Estimated by a model fitted to DFT

ML-r2SCAN+rVV10 predicts that the α-W(100)/cubic Co2MnSi(110) interface has an interface separation energy of 5 J m-2. ML-r2SCAN+rVV10 predicts that P42/mnm CoGa3(100) on P-3m1 Ta2C(0001) has an interface separation energy of 4 J m-2. ML-r2SCAN+rVV10 gives the cubic TiN(100)/rhombohedral ScBO3(10-14) interface (remark: this method failed a lab check: work of separation) an interface separation energy of 0.9 J m-2. ML-r2SCAN+rVV10 gives the monoclinic Nb2Se(100)/cubic antiperovskite Ca3PN(100) interface (remark: this method failed a lab check: work of separation) an interface separation energy of 1.6 J m-2. ML-r2SCAN+rVV10 gives the cubic ZrN(100)/orthorhombic YGe(010) interface an interface separation energy of 1.6 J m-2. ML-r2SCAN+rVV10 gives the tetragonal TiH2(101)/cubic Fe(110) interface an interface separation energy of 3.7 J m-2. ML-r2SCAN+rVV10 gives R-3m TlErS2(0001) on Cmce P(010) an interface separation energy of 0.2 J m-2. ML-r2SCAN+rVV10 gives P63/mmc Ti2GaN(10-10) on Im-3m W(100) an interface separation energy of 2.6 J m-2. ML-r2SCAN+rVV10 gives the trigonal SrMg2Sb2(10-11)/β-TeO3(0001) interface an interface separation energy of 3.4 J m-2. ML-r2SCAN+rVV10 gives the cubic TiC(100)/Cu3Au-type NbIr3(100) interface an interface separation energy of 4.1 J m-2. ML-r2SCAN+rVV10 predicts that the orthorhombic CoB(001)/tetragonal MoO2(001) interface has an interface separation energy of 2.6 J m-2. ML-r2SCAN+rVV10 predicts that I41/amd MoB(001) on Pbam Y4C5(010) has an interface separation energy of 3.1 J m-2.